Machine-learning estimates for real and hypothetical materials (not first-principles results):

Q: What does ML-DD-RSH-CAM give for the Li<sub>Cd</sub> defect in tetragonal CdGeAs<sub>2</sub> (I-42d) (remark: further charges may be stable)?
A: The (0/-1) CTL above the VBM is 0.00 eV.

Task: estimate the ML-hybrid DFT (HSE06) result for the C<sub>As</sub> defect in triclinic Al<sub>7</sub>Zn<sub>9</sub>As<sub>3</sub>Se<sub>12</sub>O<sub>3</sub> (P-1) (remark: further charges may be stable).
Answer: (0/-1) CTL above the VBM 0.22 eV

Task: estimate the ML-DD-RSH-CAM result for N on O's site in ZnSe2O5 (Pbcn) (remark: further charges may be stable).
Answer: (0/-1) CTL above the VBM 2.02 eV

Task: estimate the ML-DD-RSH-CAM result for Ag vacancy in Li4Lu3Mg6Ag11Te6S12 (P-1) (remark: further charges may be stable).
Answer: (0/-1) CTL above the VBM 0.06 eV

Q: What does ML-r2SCAN with HSE06 band edges give for the S<sub>O</sub> defect in tetragonal Na<sub>2</sub>HgO<sub>2</sub> (I4/mmm) (remark: further charges may be stable)?
A: The (0/-1) CTL above the VBM is 3.27 eV.

Q: What does ML-hybrid DFT (HSE06) give for the N<sub>O</sub> defect in triclinic C<sub>14</sub>H<sub>32</sub>B<sub>2</sub>MnO<sub>18</sub> (P-1) (remark: further charges may be stable)?
A: The (0/-1) CTL above the VBM is 2.11 eV.

Task: estimate the ML-r2SCAN with HSE06 band edges result for Sr on Ag's site in RbAgTe (P1) (remark: further charges may be stable).
Answer: (0/-1) CTL above the VBM 1.81 eV

Q: What does ML-hybrid DFT (HSE06) give for the Se<sub>S</sub> defect in tetragonal Ag<sub>6</sub>Se<sub>2</sub>S (P4<sub>2</sub>/mnm) (remark: further charges may be stable)?
A: The (0/-1) CTL above the VBM is 1.17 eV.

Task: estimate the ML-r2SCAN with HSE06 band edges result for the Al<sub>Mg</sub> defect in orthorhombic MgZnO<sub>2</sub> (Pmc2<sub>1</sub>) (remark: further charges may be stable).
Answer: (0/-1) CTL above the VBM 4.22 eV

Task: estimate the ML-hybrid DFT (HSE06) result for Al vacancy in La3ZnAlS7 (P63) (remark: further charges may be stable).
Answer: (0/-1) CTL above the VBM 1.11 eV

Q: What does ML-hybrid DFT (HSE06) give for the V<sub>Sb</sub> defect in monoclinic Zn<sub>2</sub>Ge<sub>2</sub>AsSb<sub>3</sub> (C2) (remark: further charges may be stable)?
A: The (0/-1) CTL above the VBM is 0.03 eV.

Q: What does ML-r2SCAN+rVV10 with HSE06 band edges give for the Nb<sub>Cu</sub> defect in orthorhombic KCu<sub>2</sub>NbSe<sub>4</sub> (Ama2) (remark: further charges may be stable)?
A: The (0/-1) CTL above the VBM is 1.84 eV.

Q: What does ML-r2SCAN with HSE06 band edges give for the Mg<sub>La</sub> defect in orthorhombic La<sub>3</sub>AlO<sub>6</sub> (Cmc2<sub>1</sub>) (remark: further charges may be stable)?
A: The (0/-1) CTL above the VBM is 1.34 eV.

Q: What does ML-r2SCAN with HSE06 band edges give for the S<sub>As</sub> defect in orthorhombic ZnSnAsP (I2<sub>1</sub>2<sub>1</sub>2<sub>1</sub>) (remark: further charges may be stable)?
A: The (0/-1) CTL above the VBM is 1.18 eV.

Q: What does ML-DD-RSH-CAM give for the V<sub>O</sub> defect in orthorhombic Zn<sub>2</sub>SiO<sub>4</sub> (Fddd) (remark: further charges may be stable)?
A: The (0/-1) CTL above the VBM is 6.51 eV.

Task: estimate the ML-DD-RSH-CAM result for Se vacancy in LiInTeSe (Cc) (remark: further charges may be stable).
Answer: (0/-1) CTL above the VBM 2.48 eV

Task: estimate the ML-r2SCAN+rVV10 with HSE06 band edges result for the Cl<sub>S</sub> defect in orthorhombic AsS (Pbcn) (remark: further charges may be stable).
Answer: (0/-1) CTL above the VBM 1.01 eV

Q: What does ML-r2SCAN with HSE06 band edges give for P on Se's site in Sr2Zn2O2SeS (P3m1) (remark: further charges may be stable)?
A: The (0/-1) CTL above the VBM is 1.04 eV.

Task: estimate the ML-r2SCAN with HSE06 band edges result for the V<sub>Cu</sub> defect in tetragonal AgCuHgSiSe<sub>4</sub> (I-4) (remark: further charges may be stable).
Answer: (0/-1) CTL above the VBM 0.02 eV

Task: estimate the ML-r2SCAN+rVV10 with HSE06 band edges result for the Te<sub>Bi</sub> defect in monoclinic YBiTe<sub>3</sub> (P2<sub>1</sub>/m) (remark: further charges may be stable).
Answer: (0/-1) CTL above the VBM 0.79 eV

Q: What does ML-r2SCAN with HSE06 band edges give for the N<sub>S</sub> defect in tetragonal PdS (P4<sub>2</sub>/m) (remark: further charges may be stable)?
A: The (0/-1) CTL above the VBM is 0.66 eV.

Task: estimate the ML-hybrid DFT (HSE06) result for Si on V's site in LuVO4 (I41/amd) (remark: further charges may be stable).
Answer: (0/-1) CTL above the VBM 0.92 eV

Q: What does ML-hybrid DFT (HSE06) give for the Si<sub>i</sub> defect in monoclinic MgSiO<sub>3</sub> (C2/c) (remark: further charges may be stable)?
A: The (0/-1) CTL above the VBM is 5.37 eV.

Q: What does ML-r2SCAN with HSE06 band edges give for Dy replacing Sn in SnBe$_{2}$GeAs$_{4}$ (I$\bar{4}$) (remark: further charges may be stable; 4f levels left out)?
A: The (0/-1) CTL above the VBM is 0.02 eV.